Surrogate-model predictions

Within estimated r2SCAN+rVV10, TiAl3(101) (I4/mmm) on top of TaON(100) (P21/c) (remark: this method failed a lab check: work of separation) is found to have an ideal work of separation of 2.52 J m⁻².

Within estimated r2SCAN+rVV10, P63/mmc Hf(0001) on Pm-3n W(110) is found to have an ideal work of separation of 4.91 J m⁻².

NbSe3(10-1) (P21/m) on top of W(110) (Im-3m) was studied in estimated r2SCAN+rVV10, where its ideal work of separation equals 1.83 J m⁻².

P-3m1 Sb2Te(0001) on R-3m Sb2Te3(0001) was studied in estimated r2SCAN+rVV10 (remark: this method failed a lab check: work of separation), where its ideal work of separation equals 0.37 J m⁻².

P63/mmc SrIn2P2(0001) on P42/nmc ZrO2(101) was studied in estimated r2SCAN+rVV10, where its ideal work of separation equals 1.03 J m⁻².

Within estimated r2SCAN+rVV10, HoTl(100) (Pm-3m) on top of NdCd(110) (Pm-3m) is found to have an ideal work of separation of 2.21 J m⁻².

the Hf(0001)/ZnAl2O4(001) (spinel structure) interface was studied in estimated r2SCAN+rVV10 (remark: this method failed a lab check: a work of adhesion's change between two substrates), where its ideal work of separation equals 1.7 J m⁻².

Within estimated r2SCAN+rVV10, Y2C(0001) (R-3m) on top of Co2Al9(001) (P21/c) is found to have an ideal work of separation of 2.64 J m⁻².

NdCd(111) (Pm-3m) on top of NaI(100) (Fm-3m) was studied in estimated r2SCAN+rVV10 (remark: this method failed a lab check: work of separation), where its ideal work of separation equals 0.43 J m⁻².

Within estimated r2SCAN+rVV10, Hf2Si(211) (I4/mcm) on top of GaN(110) (F-43m) (remark: this method failed a lab check: work of separation) is found to have an ideal work of separation of 2.82 J m⁻².

Within estimated r2SCAN+rVV10, TaB2(0001) (P6/mmm) on top of Cs2S3(010) (Cmc21) (remark: this method failed a lab check: work of separation) is found to have an ideal work of separation of 0.54 J m⁻².

Within estimated r2SCAN+rVV10, P21/c ZrO2(110) on Cmcm DyCl3(021) is found to have an ideal work of separation of 0.62 J m⁻².

Within estimated r2SCAN+rVV10, Co(110) (Fm-3m) on top of BaPdS2(110) (Cmcm) (remark: this method failed a lab check: work of separation) is found to have an ideal work of separation of 1.61 J m⁻².

Within estimated r2SCAN+rVV10, ThSe(100) (Fm-3m) on top of TbTe(100) (Fm-3m) is found to have an ideal work of separation of 1.24 J m⁻².

Ti6O(10-10) (P-31c) on top of TaSi2(10-11) (P6422) was studied in estimated r2SCAN+rVV10, where its ideal work of separation equals 4.73 J m⁻².

GeSe(100) (Pnma) on top of SrCeN2(10-14) (R-3m) was studied in estimated r2SCAN+rVV10, where its ideal work of separation equals 1.04 J m⁻².

Within estimated r2SCAN+rVV10, CuTe(001) (Pmmn) on top of CaMoO4(101) (I41/a) (remark: this method failed a lab check: work of separation) is found to have an ideal work of separation of 0.3 J m⁻².

Within estimated r2SCAN+rVV10, Pm-3m CoAl(110) on P-6m2 MoC(10-10) is found to have an ideal work of separation of 4.61 J m⁻².

PbTiO3(100) (Pm-3m) on top of Cu2ZnSnS4(100) (I-4) was studied in estimated r2SCAN+rVV10, where its ideal work of separation equals 0.46 J m⁻².

Co2B(110) (I4/mcm) on top of PtSb(10-10) (P63/mmc) was studied in estimated r2SCAN+rVV10, where its ideal work of separation equals 3.08 J m⁻².

BaMgF4(010) (Cmc21) on top of CuGaSe2(101) (I-42d) was studied in estimated r2SCAN+rVV10, where its ideal work of separation equals 0.27 J m⁻².

Within estimated r2SCAN+rVV10, NbN(100) (Fm-3m) on top of CdTe(110) (F-43m) (remark: this method failed a lab check: work of separation) is found to have an ideal work of separation of 0.74 J m⁻².

P63/mmc NiAs(10-10) on Pnnm Zr2Se(110) was studied in estimated r2SCAN+rVV10, where its ideal work of separation equals 3.45 J m⁻².

Within estimated r2SCAN+rVV10, Fd-3m YPt2(110) on Pnma MoO3(100) (remark: this method failed a lab check: work of separation) is found to have an ideal work of separation of 2.31 J m⁻².

NbN(100) (Fm-3m) on top of NaYS2(10-14) (R-3m) was studied in estimated r2SCAN+rVV10 (remark: this method failed a lab check: work of separation), where its ideal work of separation equals 0.83 J m⁻².

Ru(10-10) (P63/mmc) on top of CdSe(110) (F-43m) was studied in estimated r2SCAN+rVV10 (remark: this method failed a lab check: work of separation), where its ideal work of separation equals 2.03 J m⁻².

Ni(111) on TiC(001) (rock salt structure) was studied in estimated r2SCAN+rVV10 (remark: this method has passed no lab check, and failed one on pairs that react), where its ideal work of separation equals 3.42 J m⁻².

Within estimated r2SCAN+rVV10, Co(110) (Fm-3m) on top of Ag2BaSnS4(100) (I222) (remark: this method failed a lab check: work of separation) is found to have an ideal work of separation of 1.94 J m⁻².

Fdd2 Y3Ge5(010) on R3c Ag3AsSe3(11-20) was studied in estimated r2SCAN+rVV10 (remark: this method failed a lab check: work of separation), where its ideal work of separation equals 1.38 J m⁻².

NbAs2(20-1) (C2/m) on top of Mg(10-10) (P63/mmc) was studied in estimated r2SCAN+rVV10, where its ideal work of separation equals 1.98 J m⁻².

Within estimated r2SCAN+rVV10, CaO(100) (Fm-3m) on top of ScVO4(101) (I41/amd) is found to have an ideal work of separation of 1.24 J m⁻².

RbLuSe2(0001) (R-3m) on top of PbS(111) (Fm-3m) was studied in estimated r2SCAN+rVV10, where its ideal work of separation equals 0.96 J m⁻².